Rough figures, taken from calculations and perturbed at random.

Method: approximate DFT-HSE06; property: energy of segregation to the interface from within Al<sub>0.5</sub>Ga<sub>0.5</sub>As; structure: Al- or Ga-site Fe at the Al<sub>0.5</sub>Ga<sub>0.5</sub>As-on-GaAs(001) interface (at a coverage of 1.56 × 10¹⁴ atoms cm⁻²); value: -0.05 eV.
For Al- or Ga-site Sc at the Al<sub>0.5</sub>Ga<sub>0.5</sub>As-on-GaAs(001) interface (at a coverage of 1.56 × 10¹⁴ atoms cm⁻²), approximate DFT-r2SCAN gives the energy of segregation to the interface from within GaAs as about -0.09 eV.
Result for S_Ge at the GaAs/Ge(110) heterointerface (at a coverage of 1.46 × 10¹⁴ atoms cm⁻²) (remark: another sort of site lies lower), approximate DFT-HSE06 level, energy change on moving the impurity from bulk germanium to the interface: -0.47 eV.
The value we adopt for the approximate DFT-r2SCAN energy of segregation to the interface from within In<sub>0.25</sub>Ga<sub>0.75</sub>As of P_As at the In<sub>0.25</sub>Ga<sub>0.75</sub>As/GaAs(001) interface (at a coverage of 0.78 × 10¹⁴ atoms cm⁻²) is -0.03 eV.
The energy of segregation to the interface from within GaAs for Se_As at the AlAs/GaAs(001) interface (at a coverage of 0.78 × 10¹⁴ atoms cm⁻²), according to approximate DFT-r2SCAN, is -0.01 eV.
Based on approximate DFT-HSE06, the energy change on moving the impurity from bulk silicon to the interface for the Ge/Si(001) heterojunction with H incorporated interstitially at the interface (at a coverage of 1.69 × 10¹⁴ atoms cm⁻²) is estimated at about -0.11 eV.
Estimated energy of segregation to the interface from within In<sub>0.5</sub>Al<sub>0.5</sub>P for Mg in place of Al, Ga or In at the interface of In0.5Al0.5P on In0.5Ga0.5P(001) (1.55×10¹⁴ per cm²) (approximate DFT-HSE06): about -0.15 eV.
Using approximate DFT-r2SCAN, we find that the energy of segregation to the interface from within In<sub>0.5</sub>Al<sub>0.5</sub>P for Zn in place of Al, Ga or In at the interface of In0.5Al0.5P on In0.5Ga0.5P(001) (0.78×10¹⁴ per cm²) is about -0.20 eV.
Method: approximate DFT-HSE06; property: energy of segregation to the interface from within GaAs; structure: C_As at the Al<sub>0.25</sub>Ga<sub>0.75</sub>As/GaAs(001) interface (at a coverage of 1.56 × 10¹⁴ atoms cm⁻²); value: -0.06 eV.
If approximate DFT-HSE06 is used for B in place of Ge or Si at the interface of Ge on Si(111) (1.95×10¹⁴ per cm²), the resulting energy change on moving the impurity from bulk silicon to the interface is -0.6 eV.
The table lists the approximate DFT-r2SCAN energy of segregation to the interface from within Si<sub>0.25</sub>Ge<sub>0.75</sub> for interstitial copper at the interface of germanium grown on (001)-oriented Si<sub>0.25</sub>Ge<sub>0.75</sub> (at a coverage of 1.59 × 10¹⁴ atoms cm⁻²) (remark: another sort of site lies lower; the alloy is an ordered stand-in) as about -0.04 eV.
The value we adopt for the approximate DFT-r2SCAN energy of segregation to the interface from within GaN of Ga- or In-site Be at the In<sub>0.25</sub>Ga<sub>0.75</sub>N-on-GaN(0001) interface (at a coverage of 2.85 × 10¹⁴ atoms cm⁻²) is about -0.2 eV.
In the approximate DFT-r2SCAN description of Br_i at the Si<sub>0.5</sub>Ge<sub>0.5</sub>/Ge(001) heterointerface (at a coverage of 1.55 × 10¹⁴ atoms cm⁻²) (remark: the alloy is an ordered stand-in), the energy of segregation to the interface from within Si<sub>0.5</sub>Ge<sub>0.5</sub> is about -0.02 eV.
Modelling As- or P-site O at the In<sub>0.5</sub>Ga<sub>0.5</sub>P-on-GaAs(001) interface (at a coverage of 1.56 × 10¹⁴ atoms cm⁻²) with approximate DFT-HSE06, one finds that the energy of segregation to the interface from within GaAs is about -0.5 eV.
At the approximate DFT-r2SCAN level, the energy of segregation to the interface from within In<sub>0.5</sub>Al<sub>0.5</sub>As for manganese incorporated on aluminum, gallium or indium sites at the interface between In<sub>0.5</sub>Al<sub>0.5</sub>As and the In<sub>0.5</sub>Ga<sub>0.5</sub>As(001) substrate (at a coverage of 1.44 × 10¹⁴ atoms cm⁻²) is about -0.1 eV.
Result for P_As at the AlAs/GaAs(001) interface (at a coverage of 0.78 × 10¹⁴ atoms cm⁻²), approximate DFT-r2SCAN level, energy of segregation to the interface from within AlAs: about 0.00 eV.
Approximate DFT-r2SCAN predicts the energy of segregation to the interface from within In<sub>0.25</sub>Ga<sub>0.75</sub>As for Ga- or In-site Mg at the In<sub>0.25</sub>Ga<sub>0.75</sub>As-on-GaAs(001) interface (at a coverage of 0.78 × 10¹⁴ atoms cm⁻²) to be 0.0 eV.
With exchange and correlation described by approximate DFT-r2SCAN, the energy of segregation to the interface from within GaAs for Al- or Ga-site Mn at the Al<sub>0.5</sub>Ga<sub>0.5</sub>As-on-GaAs(001) interface (at a coverage of 1.56 × 10¹⁴ atoms cm⁻²) is 0.10 eV.
